Estimates for ideal, clean interfaces

When Cmcm SrSn(001) on Fm-3m Pd(111) is calculated with surrogate r2SCAN+rVV10, the separation work is 2.59 J m⁻².
We ran surrogate r2SCAN+rVV10 on CuAl(10-1) (C2/m) on top of YGe3(010) (Cmcm) and found that its separation work is 2.59 J m⁻².
We ran surrogate r2SCAN+rVV10 on the Ag(111)/V-ended SrVO3(001) (cubic perovskite type) interface (remark: this method has passed no lab check, and failed one on pairs that react) and found that its ideal work of separation (W_sep) is 0.95 J m⁻².
When Fm-3m HoTe(100) on Pa-3 PdSb2(100) is calculated with surrogate r2SCAN+rVV10, the separation work is 1.13 J m⁻².
We ran surrogate r2SCAN+rVV10 on ZrTe(10-10) (P-6m2) on top of MgGeN2(010) (Pna2_1) (remark: this method failed a lab check: work of separation) and found that its separation work is 0.63 J m⁻².
When LuNbO4(110) (C2/c) on top of Na2HgO2(001) (I4/mmm) is calculated with surrogate r2SCAN+rVV10, the separation work is 0.9 J m⁻².
We ran surrogate r2SCAN+rVV10 on Pm-3n Mo3Ge(111) on Fd-3m TiW(111) [bcc (111)] and found that its separation work is 4.71 J m⁻².
When Fd-3m LiGa(110) on Fm-3m ZrO2(110) is calculated with surrogate r2SCAN+rVV10 (remark: this method failed a lab check: work of separation), the separation work is 1.5 J m⁻².
When Pnma SrY2O4(100) on P4/nmm BaHBr(001) is calculated with surrogate r2SCAN+rVV10, the separation work is 0.3 J m⁻².
We ran surrogate r2SCAN+rVV10 on R-3m Ge4As2Te7(0001) on Fm-3m CsF(100) and found that its separation work is 0.2 J m⁻².
We ran surrogate r2SCAN+rVV10 on Co2Si(001) (Pnma) on top of AgScO2(01-12) (R-3m) (remark: this method failed a lab check: work of separation) and found that its separation work is 1.48 J m⁻².
We ran surrogate r2SCAN+rVV10 on YPt2(100) (Fd-3m) on top of ZrO2(110) (Pca2_1) (remark: this method failed a lab check: work of separation) and found that its separation work is 2.27 J m⁻².
When Au(110) (Fm-3m) on top of SrNb4O6(001) (P4/mmm) is calculated with surrogate r2SCAN+rVV10, the separation work is 1.78 J m⁻².
When the Zr(0001)/SrMoO4(112) (scheelite type) interface is calculated with surrogate r2SCAN+rVV10 (remark: this method failed a lab check: a work of adhesion's change between two substrates), the ideal work of separation (W_sep) is 2.46 J m⁻².
When V2O5(001) (P2_1/m) on top of KCuO2(110) (Cmcm) is calculated with surrogate r2SCAN+rVV10, the separation work is 0.49 J m⁻².
When Ba2ZnAs2(110) (Ibam) on top of Cu2HgSiS4(010) (Pmn2_1) is calculated with surrogate r2SCAN+rVV10, the separation work is 0.7 J m⁻².